Estimates, from a fitted model

Columns: ML-estimated isotropic shear modulus [GPa]; ML-estimated linear thermal expansion coefficient [10⁻⁶/K]; ML-estimated Debye temperature [K]
Zn0.296Co0.444Fe0.18Mg0.08Al1.99O4 is 97 6.6 754
Al2Co3Ge3S12 is 27.9 11 323
Ni0.74Fe0.18Mg0.08Ga0.4Au1.6O4 is 45.2 8 302
AlCuRh2 (Pm-3m, No. 221) is 80 11 379
Sn0.2Al0.6Co6.32W0.88 is 91 11 425
TaCoGe is 109 8 407
CuAsPdS2 is 34.2 10 283
Sn2Te3SO13 is 22.9 16 270
Ru3N is 109 8 399
SbAu2 is 24.2 18 166
Li3Si5 is 47.7 14 622
Ga4Au3 is 23.5 17 191
Nb0.91Zr0.09 (P63/mmc, No. 194) is 31.9 8.0 250
Cu0.486Ca0.12Mn1.944Al1.98Si3Fe0.47O12 is 92 5.1 694
Mg0.8Mn0.2F2 is 48.9 12 568
Y4Ga2S3 is 46.7 13 342
LaV2Zn13Co2Pt2 is 48.7 14 302
Y2SO6 is 51 11 463
MgGaAsO is 42.4 9 374
Ta0.5Nb0.5BO4 is 154 4.0 722
Sc2As2CuP2O12 is 36.7 7.3 429
La0.4Ce1.6C2.946 is 46.1 10 330
KCaF3 (Pm-3m, No. 221) is 28.3 21 419
Sm2BaAl2O7 is 99 9 528
Rb3SbI3Br3 is 5.6 37 112
Ba0.42Ni4Sn6.03Sb5.97 is 45.6 13 270